Q: What does ML-r2SCAN meta-GGA give for PtIrVLaN$_{2}$ (C2/m)?
A: The plasma frequency is 3.41 eV.

Q: What does ML-r2SCAN+rVV10 with HSE06 band edges give for Re(0001) bonded to WO$_{3}$($\bar{1}$01) (monoclinic tungsten trioxide type)?
A: The Schottky barrier height for electrons is 0.04 eV.

Task: estimate the ML-HSE06 hybrid DFT result for $\mathrm{H_{i}}$ in polonium monosulfide (PoS) (P3$_{1}$21) (remark: further charges may be stable).
Answer: (1-/0) level relative to the valence band maximum 0.93 eV

Task: estimate the ML-r2SCAN+rVV10 result for $\mathrm{V_{Au}}^{0}$ in AuRb$_{2}$Br (P4/mmm) (in the gold-rich limit).
Answer: E$_{f}$ 0.70 eV

Q: What does ML-r2SCAN with HSE06 band edges give for Ni on Cu's site in LaCuSe2 (P21/c) (in the growth that favours it most) (remark: further charges may be stable)?
A: The ΔH$_{f}$ (E$_{F}$ = E$_{VBM}$ + E$_{g}$/2) is 0.56 eV.

Q: What does ML-r2SCAN+rVV10 give for KNaTeO3·3H2O (P31c)?
A: The G is 14.1 GPa.

Task: estimate the ML-r2SCAN with hybrid band edges result for single-layer MoS$_{2}$ covered by a-Hf$_{0.7}$Sc$_{0.3}$O$_{1.13}$N$_{0.48}$ (remark: a learned potential made the glass; this method failed a lab check).
Answer: CBO (barrier for electrons) 2.04 eV

Task: estimate the ML model of a dielectric-dependent hybrid+SOC result for the junction between PbTi$_{0.25}$Ge$_{0.75}$O$_{3}$ and PbZrO$_{3}$, strained to PbSnO$_{3}$ (001) (remark: this method failed a lab check).
Answer: conduction band step from PbTi$_{0.25}$Ge$_{0.75}$O$_{3}$ to PbZrO$_{3}$ 1.08 eV

Q: What does ML-r2SCAN meta-GGA give for the (30$\bar{3}$1) surface plane of beryllium sulfide (BeS) (P6$_{3}$/m) (from the bulk band edges)?
A: The VBM depth below vacuum is 6.79 eV.

Q: What does ML-r2SCAN+rVV10 with HSE06 band edges give for Fd$\bar{3}$m LuIr$_{2}$(100) on top of R$\bar{3}$m CaCN$_{2}$(01$\bar{1}$2) (remark: this method failed a lab check)?
A: The Schottky barrier height for electrons is 2.49 eV.

Task: estimate the ML-r2SCAN meta-GGA result for the (1-10) surface of SrNd2Ga2O7 (P1).
Answer: surface energy 1.32 J/m2

Q: What does ML-r2SCAN+rVV10 with HSE06 band edges give for Cu on S's site in AgInTeS (Cc) (remark: further charges may be stable)?
A: The (1-/0) level relative to the valence band maximum is 0.83 eV.

Q: What does ML-RPBE give for the (0001) surface plane of GaAgLi (P6$_{3}$/mmc)?
A: The E$_{vac}$ − E$_{F}$ is 2.89 eV.

Q: What does ML-r2SCAN meta-GGA give for MgYSr (Cmcm)?
A: The estimated E$_{gap}$ is 0.00 eV.

Task: estimate the ML-r2SCAN+rVV10 with HSE06 band edges result for $\mathrm{O_{N}}$ in C$_{8}$H$_{8}$Cu$_{2}$N$_{8}$ (P2$_{1}$/c) (remark: further charges may be stable).
Answer: (0/1+) level relative to the valence band maximum 2.44 eV

Q: What does ML-HSE06 hybrid DFT give for HgAc$_{2}$S$_{4}$ (C2)?
A: The estimated E$_{gap}$ is 2.74 eV.

Task: estimate the ML-r2SCAN+rVV10 result for Nb2O5-Bi2O3 glass (28 mol% Bi2O3, balance Nb2O5) (remark: a learned potential made the glass).
Answer: formation energy -2.54 eV per atom

Q: What does ML-r2SCAN meta-GGA give for Zr$_{4}$Si$_{4}$Al$_{2}$SeMn (P4mm)?
A: The incompressibility is 122 GPa.

Task: estimate the ML-r2SCAN meta-GGA result for amorphous Fe57La15Ir28 (remark: a learned potential made the glass).
Answer: formation energy -0.07 eV per atom

Task: estimate the ML-r2SCAN meta-GGA result for GeV$_{2}$Mg (Ama2).
Answer: formation energy -0.20 eV per atom

Task: estimate the ML-r2SCAN+rVV10 result for BL Zr$_{5}$Te$_{2}$Se$_{4}$ (remark: this method failed a lab check).
Answer: work of separation 0.403 J/m2

Q: What does ML-r2SCAN+rVV10 give for Cmcm LaRh(010) on Pnma LaBO3(011) (remark: this method failed a lab check)?
A: The work of separation is 1.04 J/m2.

Task: estimate the ML-r2SCAN meta-GGA result for PtPd$_{6}$Zr (P4/mmm).
Answer: incompressibility 190 GPa

Task: estimate the ML-r2SCAN meta-GGA result for CdCa$_{2}$SbP (Cmc2$_{1}$).
Answer: incompressibility 45.4 GPa